Estimates from a network trained on simulations for real and hypothetical materials.

We ran ML-r2SCAN meta-GGA on Hf4C2SbO (Amm2) and found that its Debye temperature is 371 K.